# Values estimated by a neural network for known or invented materials (not simulated directly)

ML-r²SCAN run on Zr in Mo at 550 K finished: free energy of grain boundary segregation = -0.6 eV
an ML model of a dielectric-dependent hybrid + SOC run on β-Ga1.5In0.5O3/β-AlGa0.75In0.25O3 interface grown on β-Al0.75Ga1.25O3(010) (remark: this method failed a lab check) finished: conduction band lineup (β-AlIn0.25Ga0.75O3 measured from β-In0.5Ga1.5O3) = 1.2 eV